Surrogate-model predictions

We ran estimated HSE06 on W interstitial [+2] in zinc-blende GaSb and found that its migration barrier is 1.33 eV. We ran ML-predicted HSE06 on O-site Te with an adjacent O vacancy in the +2 charge state in HfO2 (space group Pca21) (polar orthorhombic) and found that its migration enthalpy is 2.7 eV. When Cl interstitial with charge +3 in rutile TiO2 is calculated with ML-r2SCAN, the migration energy is 1.23 eV. When the +1 state of Bi substituting C and migrating via a C vacancy in C (space group Fd-3m) (diamond-cubic) is calculated with surrogate r2SCAN, the migration barrier is 11.41 eV. When interstitial Ru atoms, q = +1 in germanium is calculated with ML-HSE06, the diffusion barrier is 0.71 eV. We ran ML-estimated r2SCAN on interstitial Si diffusion in BAs (space group F-43m) (zinc-blende, charge +2) and found that its long-range migration barrier is 1.49 eV. We ran ML-predicted r2SCAN on K atom at an interstitial site [+1] in BN (hexagonal) and found that its migration enthalpy is 0.28 eV. When N on interstitial sites [+1] in SiC (space group P63mc) (4H) is calculated with ML-estimated HSE06, the migration barrier is 2.62 eV. When Se on interstitial sites, q = -2 in wurtzite GaN is calculated with estimated HSE06, the migration barrier is 1.51 eV.